Estimates for ideal, clean interfaces

According to ML-estimated r2SCAN+rVV10, cubic MgAu(111) deposited on orthorhombic PdSi(101) has a W$_{sep}$ of 2.2 J/m².